Machine-learning estimates, not calculations

At the ML-estimated r²SCAN+rVV10 level, a MoP(10-10)/LaBr3(11-20) stack (remark: this method failed a lab check: work of separation) shows a work of separation per unit area of 0.35 J m-2.
At the ML-estimated r²SCAN+rVV10 level, a HfTe2(0001)/Co2B(101) stack shows a work of separation per unit area of 1.02 J m-2.
At the ML-estimated r²SCAN+rVV10 level, a Co2Si(001)/CaGa4O7(20-1) stack (remark: this method failed a lab check: work of separation) shows a work of separation per unit area of 1.6 J m-2.
At the ML-estimated r²SCAN+rVV10 level, Os(0001) on a La2SiO5(−101) substrate (remark: this method failed a lab check: a work of adhesion's change between two substrates) shows an interface separation energy of 1.33 J m-2.
At the ML-estimated r²SCAN+rVV10 level, a TaB2(0001)/RbHoSe2(0001) stack (remark: this method failed a lab check: work of separation) shows a work of separation per unit area of 0.48 J m-2.
According to ML-estimated r²SCAN+rVV10, an Ir2Si(001)/LaOCl(001) stack (remark: this method failed a lab check: work of separation) has a work of separation per unit area of 0.46 J m-2.
At the ML-estimated r²SCAN+rVV10 level, a V3B2(201)/Nb4AlC3(0001) stack shows a work of separation per unit area of 5.16 J m-2.
At the ML-estimated r²SCAN+rVV10 level, a ScNi2(111)/Sr(10-11) stack shows a work of separation per unit area of 2.23 J m-2.